ML estimates for materials that may not exist (not calculations):

* WZn on amorphous Al2O3: ML-r2SCAN (remark: a learned potential made the glass; this method failed a lab check) eWF 3.94 eV
* tetragonal NbWRhIr (space group I-4m2): ML-r2SCAN electrical resistivity at 300 K 11.1 μΩ cm
* AlPaO4 (space group Cmcm), Mn on Al's site: ML-DD-RSH-CAM (remark: further charges may be stable) (0/-) CTL above the VBM 3.18 eV
* orthorhombic TaCu3Rh2O6 (space group Pmna): ML-HSE06 predicted E_gap 2.05 eV